Estimates, from a fitted model

# ML-estimated thermal conductivity κ [W/(m K)]
NaSr3Be3Cr3O9F4 | 2.2
W2NdNaO8 | 2.5
Ba3Zr2Mn2S11 | 1.0
AgTbTe2 | 0.9
CdCsSe3 | 0.47
K6Ta3P7 | 1.8
Cd0.91Be0.09Te | 2.0
SrH2O2 | 8
Ti0.93Y0.07O2 | 3.8
TeBrCl | 0.76
Zn0.53Cd0.47S | 5.8
N0.1P0.9 | 9
Zn0.05Hg0.95Cd3S4 | 2.1
Ca2.98Fe0.02Al2Si3O12H0.28 | 6.1
HfP0.833Ge0.147 | 11
MnCS3 | 3.2